Estimates, from a fitted model

# ML-estimated band-gap energy [eV]; ML-estimated Young's modulus [GPa]
InAgSO: 1.80 70
NaY9Ga4Ge3S26: 2.73 76
Na2CdSiS4: 3.31 35.5
Rb3SeI0.1Br0.9: 3.04 17.8
Mn2.97Ga0.03TeO6: 2.72 128
GeH3Br: 5.43 12.4
I41/amd BaLi2S0.06Se1.94: 3.28 60
Li2WO3: 1.46 207
Nd0.4Sb1.6Te2S: 0.49 49.7
Cr0.04Bi0.96SbTeSe2: 0.24 48.4
Ge0.77Sn0.23Sb2Se4: 0.77 51
ZrHgS3: 1.82 54
La0.83B0.17ZnPO: 1.55 120
Co0.1Zn0.9MnTeO6: 2.09 167
Cs2KVBr6: 2.10 17.7
BaCe2PdO5 (P4/mbm, #127): 2.28 142